Estimates for ideal, clean interfaces

Within estimated r²SCAN+rVV10, CdSe(101̄0) (P6₃mc) with a Nb₄N₅(100) (I4/m) overlayer (remark: this method failed a lab check: work of separation) is found to have a work of separation of 1.24 J/m².